Machine-learning estimates, not calculations

ML-estimated HSE06 predicts that As substituting for Si adjacent to Be substituting for Si in low quartz (SiO₂) (remark: shallow levels aren't counted) has a transition level above valence band (0/-1) of 2 eV. estimated HSE06 gives W on Hf's site next to interstitial Hf in monoclinic HfO2 (space group P21/c) (remark: shallow levels aren't counted) a transition level above valence band (+2/+1) of 4.1 eV. ML-estimated HSE06 predicts that Zr substituting for Al adjacent to the N interstitial in alpha-Al₂O₃ (remark: shallow levels aren't counted) has a transition level above valence band (0/-1) of 6.71 eV. estimated HSE06 predicts that C substituting for Ga adjacent to F substituting for N in wurtzite GaN (space group P6₃mc) (remark: shallow levels aren't counted) has a transition level above valence band (+3/+1) of 1.98 eV. surrogate HSE06 gives Cl substituting for C adjacent to In substituting for Si in 4H-SiC (remark: shallow levels aren't counted) a transition level above valence band (0/-1) of 2.9 eV.